Machine-learning estimates, not calculations

{"formula": "corundum (aluminum oxide)", "case": "pair made of the O self-interstitial and Cl incorporated on the O sublattice", "xc": "surrogate HSE06", "remark": "shallow levels aren't counted", "transition level below conduction band (+3/+2) [eV]": 7.96}
{"formula": "zircon-type hafnium silicate", "case": "vacancy-mediated Ga diffusion on the O sublattice, -1 charge state", "xc": "estimated r²SCAN", "migration barrier [eV]": 3.68}
{"formula": "baddeleyite-type hafnia", "case": "pair made of Ni incorporated on the Hf sublattice and Lu incorporated on the Hf sublattice", "xc": "ML-estimated HSE06", "remark": "shallow levels aren't counted", "transition level above valence band (-1/-2) [eV]": 1.83}
{"formula": "monoclinic ZrO2", "sg": "P21/c", "case": "I on O's site next to Mn on Zr's site", "xc": "surrogate HSE06", "binding energy (positive if they attract) (I_O(+1) + Mn_Zr(0) → I_O–Mn_Zr(+1)) [eV]": 0.96}
{"formula": "ordered Hf0.5Zr0.5O2", "sg": "Pc", "case": "pair made of Ti incorporated on the Zr sublattice and In incorporated on the Hf sublattice, ordered alloy", "xc": "ML-predicted HSE06", "remark": "shallow levels aren't counted", "transition level above valence band (-2/-3) [eV]": 5.3}
{"formula": "cubic boron arsenide", "case": "pair made of Sc incorporated on the B sublattice and F incorporated on the As sublattice", "xc": "ML-HSE06", "binding energy (positive if they attract) (between neutral defects) [eV]": 1.94}
{"formula": "alpha-quartz germania", "case": "pair made of In incorporated on the Ge sublattice and Hf incorporated on the Ge sublattice", "xc": "estimated HSE06", "binding energy (positive if they attract) (Fermi level at the host's own trapped hole's level) [eV]": 0.25}
{"formula": "CaF2", "sg": "Fm-3m", "case": "Zr migration by the vacancy mechanism, fluorite-type, on Ca's site, paired with a vacancy of Ca, charge 0", "xc": "ML-r²SCAN", "migration barrier [eV]": 2.86}
{"formula": "InP", "sg": "F-43m", "case": "S migration by the interstitial mechanism, zinc-blende, charge -2", "xc": "ML-r²SCAN", "migration barrier [eV]": 1.12}
{"formula": "zinc blende gallium arsenide", "case": "pair made of S incorporated on the As sublattice and La incorporated on the Ga sublattice", "xc": "estimated HSE06", "binding energy (positive if they attract) (La_Ga(0) + S_As(+1) → La_Ga–S_As(+1)) [eV]": 0.37}
{"formula": "2H-molybdenum disulphide", "sg": "P63/mmc", "case": "pair made of Y incorporated on the Mo sublattice and Hf incorporated on the Mo sublattice", "xc": "ML-predicted HSE06", "remark": "shallow levels aren't counted", "transition level above valence band (-2/-3) [eV]": 1.15}
{"formula": "rhombohedral LaAlO3", "sg": "R-3c", "case": "Sn on La's site next to Ti on La's site", "xc": "estimated HSE06", "remark": "shallow levels aren't counted", "transition level above valence band (+2/+1) [eV]": 3.18}
{"formula": "diamond-cubic carbon", "case": "vacancy-mediated Co diffusion on the C sublattice, neutral", "xc": "ML-predicted r²SCAN", "migration barrier [eV]": 6.9}
{"formula": "3C-silicon carbide", "case": "interstitial Y diffusion, +3 charge state", "xc": "ML-predicted HSE06", "migration barrier [eV]": 2.97}
{"formula": "zinc-blende GaP", "sg": "F-43m", "case": "Te on P's site next to Ti on Ga's site", "xc": "ML-HSE06", "binding energy (positive if they attract) (Te_P(+1) + Ti_Ga(-1) → Te_P–Ti_Ga(0)) [eV]": 0.83}
{"formula": "alpha-quartz SiO2", "sg": "P3221", "case": "F on O's site next to interstitial O", "xc": "ML-HSE06", "remark": "shallow levels aren't counted", "transition level above valence band (0/-1) [eV]": 2.4}
{"formula": "cuprite copper(I) oxide", "case": "interstitial vanadium diffusion, neutral", "xc": "surrogate r²SCAN", "migration barrier [eV]": 0.69}
{"formula": "W", "sg": "Im-3m", "case": "Te migration by the vacancy mechanism, bcc, on W's site, paired with a vacancy of W", "xc": "estimated r²SCAN", "migration barrier [eV]": 2.26}
{"formula": "2H-aluminum nitride", "case": "pair made of Se incorporated on the N sublattice and O incorporated on the N sublattice", "xc": "ML-HSE06", "remark": "shallow levels aren't counted", "transition level above valence band (+2/0) [eV]": 4.29}
{"formula": "β-silicon nitride", "case": "pair made of Sn incorporated on the Si sublattice and Nb incorporated on the Si sublattice", "xc": "estimated HSE06", "remark": "shallow levels aren't counted", "transition level above valence band (+1/0) [eV]": 3.12}
{"formula": "diamond-cubic germanium", "case": "pair made of Se on a lattice site and Al on a lattice site", "xc": "estimated HSE06", "binding energy (positive if they attract) (Al_Ge(-1) + Se_Ge(+2) → Al_Ge–Se_Ge(+1)) [eV]": 1}
{"formula": "hexagonal La2O3", "sg": "P-3m1", "case": "Ga on La's site next to W on La's site", "xc": "surrogate HSE06", "binding energy (positive if they attract) (Ga_La(0) + W_La(+2) → Ga_La–W_La(+2)) [eV]": 0.44}
{"formula": "cubic Sc2O3", "sg": "Ia-3", "case": "N on O's site next to interstitial F", "xc": "surrogate HSE06", "remark": "shallow levels aren't counted", "transition level above valence band (0/-2) [eV]": 2.77}
{"formula": "zirconium silicate", "sg": "I41/amd", "case": "pair made of Ga incorporated on the Zr sublattice and Al incorporated on the Si sublattice", "xc": "ML-predicted HSE06", "binding energy (positive if they attract) (Fermi level at mid-gap) [eV]": -0.14}
{"formula": "c-boron nitride", "case": "pair made of Sr incorporated on the B sublattice and P incorporated on the N sublattice", "xc": "surrogate HSE06", "remark": "shallow levels aren't counted", "transition level below conduction band (+1/0) [eV]": 3.6}
{"formula": "periclase (magnesium oxide)", "case": "pair made of C at an interstitial site and Zr incorporated on the Mg sublattice", "xc": "estimated HSE06", "remark": "shallow levels aren't counted", "transition level above valence band (+4/+3) [eV]": 1.41}
{"formula": "diamond cubic Si", "sg": "Fd-3m", "case": "Ag on Si's site next to Al on Si's site", "xc": "ML-estimated HSE06", "remark": "shallow levels aren't counted", "transition level below conduction band (+1/0) [eV]": 1.03}
{"formula": "hexagonal gallium nitride", "case": "pair made of Cl at an interstitial site and Fe incorporated on the Ga sublattice", "xc": "surrogate HSE06", "binding energy (positive if they attract) (Fe_Ga(0) + Cl_i(-1) → Fe_Ga–Cl_i(-1)) [eV]": 0.81}
{"formula": "zinc blende cadmium telluride", "case": "interstitial Mo diffusion, +2 charge state", "xc": "ML-r²SCAN", "migration barrier [eV]": 0.87}
{"formula": "fluorite-type nickel disilicide", "case": "vacancy-mediated W diffusion on the Ni sublattice", "xc": "ML-predicted r²SCAN", "migration barrier [eV]": 3.33}
{"formula": "zinc blende gallium antimonide", "case": "vacancy-mediated W diffusion on the Ga sublattice, +2 charge state", "xc": "ML-predicted HSE06", "migration barrier [eV]": 2.01}
{"formula": "cubic Y2O3", "sg": "Ia-3", "case": "Nb on Y's site next to Zn on Y's site", "xc": "ML-predicted HSE06", "remark": "shallow levels aren't counted", "transition level below conduction band (-1/-3) [eV]": 0.4}